Surrogate-model predictions for known or invented materials (not calculations)

When La2ThPdO6 (space group C2/m, no. 12) is calculated with ML-r²SCAN+U, the universal anisotropy index A^U is 1.8.
When C9H10NO12La (space group P-1, no. 2) is calculated with ML-r²SCAN+rVV10, the universal anisotropy index A^U is 4.
We ran ML-r2SCAN on Zn5Al4 (space group P-1, no. 2) and found that its universal anisotropy index A^U is 1.0.
When Y5Mg6Ga5Ir6 (space group P4/mmm) is calculated with ML-r2SCAN, the universal anisotropy index A^U is 0.6.
When Sc6ZrIn (space group P4/mmm, no. 123) is calculated with ML-r2SCAN, the universal anisotropy index A^U is 1.0.
We ran ML-r2SCAN on Sc2S (space group Immm, no. 71) and found that its universal anisotropy index A^U is 0.9.
When Ca2PdZrO6 (space group P21/c, no. 14) is calculated with ML-r2SCAN, the universal anisotropy index A^U is 0.20.
When CrSbS3 (space group P21/c) is calculated with ML-r²SCAN+rVV10, the universal anisotropy index A^U is 1.5.
We ran ML-r2SCAN on Mg4Rh2PdBe (space group R-3m, no. 166) and found that its universal anisotropy index A^U is 1.1.
We ran ML-r²SCAN+U on SrCu2Fe(PO4)3 (space group Imma) and found that its universal anisotropy index A^U is 0.21.
We ran ML-r2SCAN on FeZn6Al2 (space group C2/m, no. 12) and found that its universal anisotropy index A^U is 2.4.
We ran ML-r²SCAN+rVV10 on Cu2AlGeY4 (space group I-42m, no. 121) and found that its universal anisotropy index A^U is 0.6.
We ran ML-r2SCAN on BaAl7Co4Pd (space group P321, no. 150) and found that its universal anisotropy index A^U is 0.3.
When Ca4Au2Ge (space group R-3m, no. 166) is calculated with ML-r2SCAN, the universal anisotropy index A^U is 0.5.
When BaYbAu2Sb2 (space group Cc) is calculated with ML-r²SCAN+rVV10, the universal anisotropy index A^U is 0.5.
We ran ML-r²SCAN+U on Ba3NiIrO6 (space group R-3c, no. 167) and found that its universal anisotropy index A^U is 0.5.